Compound	Theory	Remark	Electron barrier [eV]
4H-SiC(0001)–V₃Si interface	ML-r2SCAN with HSE06 band edges	this method failed a lab check	0.93
Y3Si5 on 4H-SiC(000-1)	ML-r2SCAN with HSE06 band edges	this method failed a lab check	2.08
Ge(110)–NbIr₃ interface	ML-r2SCAN with HSE06 band edges	this method failed a lab check	0.52
AlN(0001)–ScAl₃ interface	ML-r2SCAN with HSE06 band edges	this method failed a lab check	2.44